# Properties predicted by machine learning for known or invented materials (not simulated directly)

formula & space group & case & theory & remark & result \\
\hline
PbZr0.25Ge0.75O3/KNbO3 interface, coherently strained to (001)-oriented LaLuO3 & - & - & an ML model of a dielectric-dependent hybrid + spin-orbit coupling & this method failed a lab check & CBM of KNbO3 relative to PbZr0.25Ge0.75O3 -0.58 eV \\
ScPtSb(110) on NbB2(10-11) & - & - & ML-r²SCAN+rVV10 & this method failed a lab check & work of interfacial separation 2.19 J m⁻² \\
Zn2SnGeAs4 & I-4 & Mg at an interstitial site (Mg_i) & an ML model of the study of a defect (r²SCAN+rVV10, against HSE06's band edges) & further charges may be stable & defect formation energy at mid-gap under the most favorable growth conditions 1.84 eV \\
Ac6CoCl10 & P-1 & - & ML-DFT-HSE06 & - & high-frequency dielectric constant ε∞ 5.04 \\
Ta & Im-3m & dilute Bi solute & ML-DFT-r2SCAN & - & E_sol relative to the pure solute element 0.73 eV \\
C3Li8O6As2Ba & P21/c & - & ML-r²SCAN+rVV10 & - & valence-band hole effective mass 2.17 m_e \\
Ag2CdSiTe4 & C2/m & - & ML-r²SCAN+rVV10 & - & formation energy -0.11 eV per atom \\
PdHgAs & I4/mmm & As and Pd on each other's sites, charge: 0 & ML-DFT-r2SCAN & - & site-exchange energy for two neighboring atoms 1.59 eV \\
C7H4N2O2Se & P21 & - & ML-r²SCAN+rVV10 & - & valence-band hole effective mass 4.5 m_e \\
Cs2TiF6 & P-3m1 & - & ML-DFT-r2SCAN & - & static relative permittivity 7.3 \\
YPd3 on 6H-SiC(000-1) & - & - & ML-DFT-r2SCAN & - & interface energy E_int 1.24 J m⁻² \\
GaSb/In0.25Al0.75As interface, coherently strained to (110)-oriented InP & - & - & ML-HSE06 + spin-orbit coupling & this method failed a lab check & CBM of In0.25Al0.75As relative to GaSb 0.05 eV \\
ordered Cs0.4K0.6H & C2/m & - & ML-DFT-HSE06 & - & predicted energy band gap 3.82 eV \\
Sc6Zr3In & Cc & - & ML-DFT-r2SCAN & - & ωp 1.46 eV \\
Na4Li2(O2)(SO4)2 & I4/mmm & - & ML-DFT-r2SCAN & - & formation energy -1.79 eV per atom \\
HfZrCSe & P63mc & - & ML-DFT-r2SCAN & - & ωp 3.18 eV \\
ErScO3 & P63cm & - & ML-DFT-r2SCAN & - & high-frequency dielectric constant ε∞ 4.01 \\
BiZn7O3F13 & C2/c & - & ML-r²SCAN+rVV10 & - & shear modulus G 40.3 GPa \\
Ca2Ge3Se8 & C2/m & - & ML-r²SCAN0 & - & static relative permittivity 15.6 \\
(01-2)-oriented Cu2Ir3Ru surface & P1 & - & ML-DFT-r2SCAN & - & WF 5.22 eV \\
Ba2Zr2V2PtO12 & P3m1 & T = 300 K & ML-r²SCAN+U & - & isotopically pure κph 1.33 W/m·K \\
CaGa4O7(100) on top of SiO2(100) (P42/mnm) & - & - & ML-r²SCAN+rVV10 with HSE06 band edges & - & VBM of CaGa4O7 relative to SiO2 0.83 eV \\
Y5Si3 & Cmmm & - & ML-DFT-r2SCAN & - & formation energy -0.71 eV per atom \\
BaF2(111) on top of CsH(111) & - & - & ML-r²SCAN+rVV10 with HSE06 band edges & - & VBM of BaF2 relative to CsH -5.25 eV \\
double-layer Mn2SbTe2 & - & - & ML-r²SCAN+rVV10 & this method failed a lab check & interlayer separation energy 0.441 J m⁻² \\
Al0.68Zn0.32OxNy glass (N/(N+O) = 0.43) & - & - & ML-r²SCAN+rVV10 & a learned potential made the glass & tensile modulus 156 GPa \\
U2Cu4As5 & I4/mmm & - & ML-DFT-r2SCAN & - & bulk elastic modulus 98 GPa \\
(101)-oriented Ti6BiSb surface & Amm2 & - & ML-RPBE & - & DFT (RPBE) adsorption energy for H* -1.14 eV \\
Y0.5Bi0.5ScO3/K0.5Ag0.5NbO3 interface, coherently strained to (001)-oriented SrHf0.75Ti0.25O3 & - & - & an ML model of a dielectric-dependent hybrid + spin-orbit coupling & this method failed a lab check & VBM of Y0.5Bi0.5ScO3 relative to K0.5Ag0.5NbO3 0.39 eV \\
KMnBiPS6 & P21 & - & ML-r²SCAN and r²SCAN+rVV10 & - & high-frequency dielectric constant ε∞ 6.56 \\
Sr6P3F & I41md & - & ML-DFT-HSE06 & - & predicted energy band gap 0.00 eV \\
hexagonal MoS2(0001) on top of Lu2O3(110) & - & - & ML-r²SCAN+rVV10 with HSE06 band edges & - & VBM of MoS2 relative to Lu2O3 0.58 eV \\